TaAlON glass (27.1 at.% Ta, 9 at.% Al, 29.4 at.% O and 34.5 at.% N) | ML-r2SCAN+rVV10 (remark: a learned potential made the glass) | energy of formation ΔEf -2.1 eV per atom
amorphous Ga42N58 at 2.467 g/cm³ | ML-r2SCAN+rVV10 (remark: a learned potential made the glass) | energy of formation ΔEf -0.5 eV per atom
amorphous Fe68Hf32 | ML-r2SCAN meta-GGA (remark: a learned potential made the glass) | energy of formation ΔEf 0.0 eV per atom
silicon zirconium titanium scandium oxide glass (Zr/(Si+Zr+Ti+Sc) = 0.21, Ti/(Si+Zr+Ti+Sc) = 0.19, Sc/(Si+Zr+Ti+Sc) = 0.08) | ML-r2SCAN+rVV10 (remark: a learned potential made the glass) | energy of formation ΔEf -3.2 eV per atom
BaSiGeON glass (18.9 at.% Ba, 16.4 at.% Si, 5.7 at.% Ge, 50.7 at.% O and 8.3 at.% N) | ML-r2SCAN+rVV10 (remark: a learned potential made the glass) | energy of formation ΔEf -2.7 eV per atom
Co–Fe–P glass (61 at.% Co, 22 at.% Fe and 17 at.% P) | ML-r2SCAN meta-GGA (remark: a learned potential made the glass) | energy of formation ΔEf -0.1 eV per atom
SiHfON glass (32.9 at.% Si, 4.9 at.% Hf, 35.5 at.% O and 26.7 at.% N) | ML-r2SCAN+rVV10 (remark: a learned potential made the glass) | energy of formation ΔEf -2.1 eV per atom
Co–Ni–Sc glass (70 at.% Co, 15 at.% Ni and 15 at.% Sc) | ML-r2SCAN meta-GGA (remark: a learned potential made the glass) | energy of formation ΔEf 0.0 eV per atom
amorphous Ni66Nb21La13 | ML-r2SCAN meta-GGA (remark: a learned potential made the glass) | energy of formation ΔEf -0.1 eV per atom
indium magnesium aluminum gallium oxide glass (Mg/(In+Mg+Al+Ga) = 0.28, Al/(In+Mg+Al+Ga) = 0.27, Ga/(In+Mg+Al+Ga) = 0.15) | ML-r2SCAN+rVV10 (remark: a learned potential made the glass) | energy of formation ΔEf -2.5 eV per atom
amorphous Si83Sr17 oxynitride with 48% N | ML-r2SCAN+rVV10 (remark: a learned potential made the glass) | energy of formation ΔEf -2.1 eV per atom
amorphous Zn72Sn23Al5 oxide | ML-r2SCAN+rVV10 (remark: a learned potential made the glass) | energy of formation ΔEf -1.7 eV per atom
titanium hafnium boron oxide glass (Hf/(Ti+Hf+B) = 0.32, B/(Ti+Hf+B) = 0.06) | ML-r2SCAN+rVV10 (remark: a learned potential made the glass) | energy of formation ΔEf -3.4 eV per atom
Ge–As–Sb–Te glass (46 at.% Ge, 35 at.% As, 6 at.% Sb and 13 at.% Te) | ML-r2SCAN+rVV10 (remark: a learned potential made the glass) | energy of formation ΔEf 0.1 eV per atom
silicon titanium tantalum oxide glass (Ti/(Si+Ti+Ta) = 0.37, Ta/(Si+Ti+Ta) = 0.04) | ML-r2SCAN+rVV10 (remark: a learned potential made the glass) | energy of formation ΔEf -3.1 eV per atom
As–Sb–Se glass (8 at.% As, 9 at.% Sb and 83 at.% Se) | ML-r2SCAN+rVV10 (remark: a learned potential made the glass) | energy of formation ΔEf 0.0 eV per atom
amorphous Si44C38N13H5 at 3.148 g/cm³ | ML-r2SCAN+rVV10 (remark: a learned potential made the glass) | energy of formation ΔEf -0.1 eV per atom
amorphous Si49H33Ta6O12 at 2.322 g/cm³ | ML-r2SCAN+rVV10 (remark: a learned potential made the glass) | energy of formation ΔEf -0.3 eV per atom
B–C–N glass (12 at.% B, 78 at.% C and 10 at.% N, ρ = 2.388 g/cm³) | ML-r2SCAN+rVV10 (remark: a learned potential made the glass) | energy of formation ΔEf 0.3 eV per atom
Fe–Ni–Si–B glass (50 at.% Fe, 11 at.% Ni, 17 at.% Si and 22 at.% B) | ML-r2SCAN meta-GGA (remark: a learned potential made the glass) | energy of formation ΔEf -0.1 eV per atom
In–Ge–Sb–Se glass (15 at.% In, 26 at.% Ge, 10 at.% Sb and 49 at.% Se) | ML-r2SCAN+rVV10 (remark: a learned potential made the glass) | energy of formation ΔEf -0.2 eV per atom
amorphous Zr85Hf11La4 oxide | ML-r2SCAN+rVV10 (remark: a learned potential made the glass) | energy of formation ΔEf -3.7 eV per atom
SiPON glass (21.5 at.% Si, 14.3 at.% P, 35.3 at.% O and 28.9 at.% N) | ML-r2SCAN+rVV10 (remark: a learned potential made the glass) | energy of formation ΔEf -1.8 eV per atom
Ga–Ge–S glass (21 at.% Ga, 12 at.% Ge and 67 at.% S) | ML-r2SCAN+rVV10 (remark: a learned potential made the glass) | energy of formation ΔEf -0.4 eV per atom
amorphous In47Sn34Ge15Al4 oxide | ML-r2SCAN+rVV10 (remark: a learned potential made the glass) | energy of formation ΔEf -1.8 eV per atom
Ga–Ag–Se glass (66 at.% Ga, 10 at.% Ag and 24 at.% Se) | ML-r2SCAN+rVV10 (remark: a learned potential made the glass) | energy of formation ΔEf -0.1 eV per atom
Fe–Ca–Cr glass (64 at.% Fe, 19 at.% Ca and 17 at.% Cr) | ML-r2SCAN meta-GGA (remark: a learned potential made the glass) | energy of formation ΔEf 0.3 eV per atom
Ge–Te–Se–S glass (22 at.% Ge, 31 at.% Te, 15 at.% Se and 32 at.% S) | ML-r2SCAN+rVV10 (remark: a learned potential made the glass) | energy of formation ΔEf -0.1 eV per atom
zirconium barium silicon oxide glass (Ba/(Zr+Ba+Si) = 0.12, Si/(Zr+Ba+Si) = 0.1) | ML-r2SCAN+rVV10 (remark: a learned potential made the glass) | energy of formation ΔEf -3.6 eV per atom
amorphous Na72B19Al9 oxide | ML-r2SCAN+rVV10 (remark: a learned potential made the glass) | energy of formation ΔEf -2.3 eV per atom
SiAlCaON glass (22.3 at.% Si, 10.6 at.% Al, 7.7 at.% Ca, 41.6 at.% O and 17.8 at.% N) | ML-r2SCAN+rVV10 (remark: a learned potential made the glass) | energy of formation ΔEf -2.5 eV per atom
tantalum germanium oxide glass (Ge/(Ta+Ge) = 0.47) | ML-r2SCAN+rVV10 (remark: a learned potential made the glass) | energy of formation ΔEf -2.5 eV per atom